Surrogate-model predictions

{"compound": "indium gallium zinc oxide", "space_group": "P2/m", "system": "Be–Ti complex (Be_Ga–Ti_Zn), alloy in an ordered configuration", "method": "estimated HSE06 hybrid DFT", "remark": "shallow levels aren't counted", "E(2+/1+) - E_VBM [eV]": 0.06}
{"compound": "alpha-quartz SiO2", "space_group": "P3221", "system": "Ge on Si's site next to interstitial Li", "method": "estimated HSE06 hybrid DFT", "E_bind for Ge_Si^{0} + Li_i^{1+} -> (Ge_Si-Li_i)^{1+} (energy released on pairing) [eV]": 0.02}
{"compound": "cubic scandium sesquioxide", "system": "Mo–vacancy complex (Mo_Sc–V_O)", "method": "ML-estimated HSE06 hybrid DFT", "E_bind for E_F = E_v + E_g/2 (energy released on pairing) [eV]": -0.27}
{"compound": "ceria (CeO2)", "space_group": "Fm-3m", "system": "Li on Ce's site next to interstitial H", "method": "estimated HSE06 hybrid DFT", "remark": "shallow levels aren't counted", "E(2+/1+) - E_VBM [eV]": 0.66}
{"compound": "hexagonal lanthanum sesquioxide", "space_group": "P-3m1", "system": "Ti–Zn complex (Ti_La–Zn_La)", "method": "ML-predicted HSE06 hybrid DFT", "E_bind for Ti_La^{1-} + Zn_La^{1-} -> (Ti_La-Zn_La)^{2-} (energy released on pairing) [eV]": 0.24}
{"compound": "rock-salt magnesium monoxide", "system": "Ti–Zr complex (Ti_Mg–Zr_Mg)", "method": "ML-predicted HSE06 hybrid DFT", "remark": "shallow levels aren't counted", "E(0/1−) - E_VBM [eV]": 6.47}
{"compound": "trisilicon tetranitride", "space_group": "P63/m", "system": "S hopping between interstitial positions, β-phase, 2+ charge state", "method": "ML-estimated HSE06 hybrid DFT", "migration barrier [eV]": 0.65}
{"compound": "wurtzite GaN", "space_group": "P63mc", "system": "Ge on Ga's site next to interstitial Ga", "method": "ML-estimated HSE06 hybrid DFT", "remark": "shallow levels aren't counted", "E(4+/2+) - E_VBM [eV]": 1.35}